Estimates for ideal, clean interfaces

| Crystal | Method | Remark | Work of separation [J/m^2] |
|---|---|---|---|
| Co₂B(110)/Ni₂In₃(101̄0) | ML-estimated r²SCAN+rVV10 | - | 3.25 |
| MgF₂(110)/AgAlTe₂(101) | ML-estimated r²SCAN+rVV10 | - | 0.61 |
| Ti₅Al₂C₃(0001)/TaBO₄(100) | ML-estimated r²SCAN+rVV10 | this method failed a lab check: work of separation | 3.3 |
| SnSe(100) (Pnma)/AgInTe₂(110) | ML-estimated r²SCAN+rVV10 | - | 0.27 |
| HfGe₂(001)/VP(101̄0) | ML-estimated r²SCAN+rVV10 | - | 2.04 |
| Ho(0001)/Hf₃AlN(001) | ML-estimated r²SCAN+rVV10 | - | 2.85 |
| W₂C(010)/CuSe₂(010) | ML-estimated r²SCAN+rVV10 | - | 2.71 |
| Fd-3m PrPt2(111) on R-3 La4Ti3O12(01-12) | ML-estimated r²SCAN+rVV10 | this method failed a lab check: work of separation | 2.34 |
| Hf₃Ge₂(100)/Al(100) | ML-estimated r²SCAN+rVV10 | - | 2.87 |
| cubic GaN(100)/ZnTe(110) | ML-estimated r²SCAN+rVV10 | - | 1.8 |
| BaO₂(001)/CaGeN₂(001) | ML-estimated r²SCAN+rVV10 | - | 1.03 |
| Ta₂GaC(0001)/MoSi₂(110) | ML-estimated r²SCAN+rVV10 | - | 4.95 |